Task: estimate the ML-r²SCAN result for Ge and Zn on each other's sites in Ge6Zn23 (space group Fm-3m) (charge: 0).
Answer: defect formation energy E_form of a closely spaced antisite pair 0.06 eV

Task: estimate the ML-r²SCAN result for Zn and B on each other's sites in ZnB2S4 (space group I-4, No. 82) (charge: 0).
Answer: defect formation energy E_form of a closely spaced antisite pair 1.67 eV

Task: estimate the ML-r²SCAN result for the Y_Co–Co_Y double antisite in Y10CoNiSb4 (space group Pbam, No. 55) (charge: 0).
Answer: defect formation energy E_form of a closely spaced antisite pair 3.14 eV

Task: estimate the ML-r²SCAN result for the Pt_Zr–Zr_Pt double antisite in MgZrPt4 (space group F-43m, No. 216) (charge: 0).
Answer: defect formation energy E_form of a closely spaced antisite pair 1.96 eV

Q: What does ML-r2SCAN+rVV10 give for the Si_Sb–Sb_Si double antisite in SiSb4Se7 (space group P-3m1, No. 164) (charge: 0)?
A: The defect formation energy E_form of a closely spaced antisite pair is 0.14 eV.

Q: What does ML-r²SCAN give for the Th_Ti–Ti_Th double antisite in ThTi5S5 (space group C2/m, No. 12) (charge: 0)?
A: The defect formation energy E_form of a closely spaced antisite pair is 2.11 eV.

Task: estimate the ML-r²SCAN result for the In_La–La_In double antisite in LaZnInS3 (space group Pnma, No. 62) (charge: 0).
Answer: defect formation energy E_form of a closely spaced antisite pair 1.11 eV

Task: estimate the ML-r²SCAN result for Co and Mn on each other's sites in Co8MnS8 (space group Fm-3m) (charge: 0).
Answer: defect formation energy E_form of a closely spaced antisite pair 0.92 eV

Task: estimate the ML-r²SCAN result for the In_Ir–Ir_In double antisite in Ce2IrIn8 (space group P4/mmm, No. 123) (charge: 0).
Answer: defect formation energy E_form of a closely spaced antisite pair 2.35 eV

Task: estimate the ML-r²SCAN result for the Cr_Ga–Ga_Cr double antisite in Cr2GaN (space group P6_3/mmc, No. 194) (charge: 0).
Answer: defect formation energy E_form of a closely spaced antisite pair 2.38 eV

Q: What does ML-r²SCAN give for Sn and Ge on each other's sites in Sn2Ge (space group Pnma) (charge: 0)?
A: The defect formation energy E_form of a closely spaced antisite pair is 0.05 eV.

Task: estimate the ML-r²SCAN result for O and Ti on each other's sites in TiO2 (space group P42/mnm) (charge: 0).
Answer: defect formation energy E_form of a closely spaced antisite pair 10.85 eV

Q: What does ML-r²SCAN give for the Ca_Hf–Hf_Ca double antisite in Ca2Hf7O16 (space group P2, No. 3) (charge: 0)?
A: The defect formation energy E_form of a closely spaced antisite pair is 1.26 eV.

Task: estimate the ML-r2SCAN+rVV10 result for the Bi_Ta–Ta_Bi double antisite in TiTaVCo3Sn2Bi (space group Cm, No. 8) (charge: 0).
Answer: defect formation energy E_form of a closely spaced antisite pair 2.28 eV

Task: estimate the ML-r²SCAN result for the Fe_Sn–Sn_Fe double antisite in Fe3Sn (space group Pm-3n, No. 223) (charge: 0).
Answer: defect formation energy E_form of a closely spaced antisite pair 1.75 eV

Task: estimate the ML-r²SCAN result for the Co_Cr–Cr_Co double antisite in CrCoTi6 (space group P4/mmm, No. 123) (charge: 0).
Answer: defect formation energy E_form of a closely spaced antisite pair -0.13 eV

Q: What does ML-r2SCAN+rVV10 give for the Bi_Te–Te_Bi double antisite in BiTe (space group P-3m1, No. 164) (charge: 0)?
A: The defect formation energy E_form of a closely spaced antisite pair is 0.11 eV.

Q: What does ML-r2SCAN+rVV10 give for Ge and S on each other's sites in Ge2S3 (space group C2/m) (charge: 0)?
A: The defect formation energy E_form of a closely spaced antisite pair is 2.80 eV.

Task: estimate the ML-r²SCAN result for the Pd_Cd–Cd_Pd double antisite in CdSi3Ge2Pd12 (space group Pmn2_1, No. 31) (charge: 0).
Answer: defect formation energy E_form of a closely spaced antisite pair 1.01 eV

Task: estimate the ML-r²SCAN result for the Ti_As–As_Ti double antisite in TiAs2O7 (space group C2, No. 5) (charge: 0).
Answer: defect formation energy E_form of a closely spaced antisite pair 1.30 eV

Task: estimate the ML-r2SCAN+U result for the Ni_Pb–Pb_Ni double antisite in Pb3Ni2O6 (space group R-3c, No. 167) (charge: 0).
Answer: defect formation energy E_form of a closely spaced antisite pair 1.75 eV

Q: What does ML-r²SCAN give for Au and Sr on each other's sites in SrPd3Au2 (space group P6/mmm) (charge: 0)?
A: The defect formation energy E_form of a closely spaced antisite pair is 2.98 eV.

Q: What does ML-r²SCAN give for the Ba_Ta–Ta_Ba double antisite in BaTa2O6 (space group Pnma, No. 62) (charge: 0)?
A: The defect formation energy E_form of a closely spaced antisite pair is 6.63 eV.

Task: estimate the ML-r2SCAN+rVV10 result for the Se_Sc–Sc_Se double antisite in Sc2Se3 (space group P-3m1, No. 164) (charge: 0).
Answer: defect formation energy E_form of a closely spaced antisite pair 6.69 eV

Q: What does ML-r²SCAN give for the Co_In–In_Co double antisite in CoIn3 (space group P4_2/mnm, No. 136) (charge: 0)?
A: The defect formation energy E_form of a closely spaced antisite pair is 2.27 eV.

Task: estimate the ML-r²SCAN result for the Mn_Si–Si_Mn double antisite in YMn2SiN (space group Cmcm, No. 63) (charge: 0).
Answer: defect formation energy E_form of a closely spaced antisite pair 2.52 eV

Q: What does ML-r2SCAN+rVV10 give for the Se_Li–Li_Se double antisite in Li2Se2O5 (space group P2_1/c, No. 14) (charge: 0)?
A: The defect formation energy E_form of a closely spaced antisite pair is 2.67 eV.

Q: What does ML-r2SCAN+rVV10 give for the Sn_Ca–Ca_Sn double antisite in Ca2Sn (space group I4/mmm, No. 139) (charge: 0)?
A: The defect formation energy E_form of a closely spaced antisite pair is 4.17 eV.

Task: estimate the ML-r²SCAN result for the Ir_Sn–Sn_Ir double antisite in Ir3Sn7 (space group Im-3m, No. 229) (charge: 0).
Answer: defect formation energy E_form of a closely spaced antisite pair 3.49 eV

Task: estimate the ML-r²SCAN result for the Bi_Te–Te_Bi double antisite in Bi2TeO6 (space group P321, No. 150) (charge: 0).
Answer: defect formation energy E_form of a closely spaced antisite pair 2.41 eV

Q: What does ML-r²SCAN give for the B_Ca–Ca_B double antisite in Ca5B6O14 (space group Pmn2_1, No. 31) (charge: 0)?
A: The defect formation energy E_form of a closely spaced antisite pair is 3.63 eV.

Task: estimate the ML-r²SCAN result for the N_Ga–Ga_N double antisite in NH4GaSiO4 (space group Pna2_1, No. 33) (charge: 0).
Answer: defect formation energy E_form of a closely spaced antisite pair 6.98 eV